Surrogate-model predictions for real and hypothetical materials (not first-principles results).

We ran ML-r2SCAN+rVV10 on orthorhombic Cs₄Mg₃Cl₁₀ (space group Cmce) and found that its formation energy is -2.33 eV/atom.
When triclinic BaFe₂GeSe₆ (space group P1) (at 300 K) is calculated with ML-r2SCAN+rVV10, the monoisotopic lattice thermal conductivity is 0.60 W/(m K).
When the (20-21) surface of NbCr3As2N2 (space group P3m1) is calculated with an ML model of the study of adsorption in HSE06 (starting from r2SCAN's structures), the oxygen adsorption energy calculated with the HSE06 hybrid functional is -0.67 eV.
When KLaIn4I8 (space group I-4) is calculated with ML-r2SCAN+rVV10, the estimated bandgap is 2.24 eV.
When a (010) slab of monoclinic SrZn₁₁Ga (space group C2/m) is calculated with ML-RPBE, the *OH adsorption energy ΔE from RPBE is -0.69 eV.
When rhombohedral Li₃Dy₃H₁₈C₁₄O₈ (space group R3̄m) is calculated with ML-r2SCAN meta-GGA, the effective mass of electrons is 2.09 m_0.
We ran ML-r2SCAN meta-GGA on a (110) slab of cubic Zr₇Sc₇Ta₂C₂N₁₈ (space group Pm3̄m) and found that its work function φ is 3.60 eV.
When monoclinic Ir₂Ga (space group C2/m) is calculated with ML-r2SCAN meta-GGA, the estimated bandgap is 0.00 eV.
When amorphous Zn51Si49 oxynitride with 17% N is calculated with ML-r2SCAN+rVV10 (remark: a learned potential made the glass), the E is 93 GPa.
We ran ML-HSE06 hybrid DFT on tetragonal Ag₃TaF₈ (space group I422) and found that its estimated bandgap is 3.80 eV.
When a (001) slab of tetragonal V₃Si (space group P4₂/n) is calculated with ML-r2SCAN+rVV10, the work function φ is 4.38 eV.
We ran ML-HSE06 hybrid DFT on orthorhombic NaH₂PO₄·H₂O (space group Pna2₁) and found that its estimated bandgap is 7.33 eV.
We ran ML-HSE06+D3 on monoclinic H₁₈C₂₀SNO₃ (space group P2) and found that its estimated bandgap is 2.74 eV.
When Au(110) (Fm3̄m) on top of BaAg₅(0001) (P6/mmm) is calculated with ML-r2SCAN+rVV10 (remark: this method failed a lab check), the ideal work of separation (W_sep) is 2.39 J/m^2.
We ran ML-r2SCAN meta-GGA on tetragonal LaNiGa₂In₄ (space group P4/mmm) and found that its G is 38.5 GPa.
When CuTi16V7O40 (space group P-1) (at 300 K) is calculated with ML-r2SCAN+U, the monoisotopic lattice thermal conductivity is 5.3 W/(m K).